Output of a DFT surrogate:

- Y3SeTe2 in P-3m1: ML-r²SCAN lowest plasmon energy 11.3 eV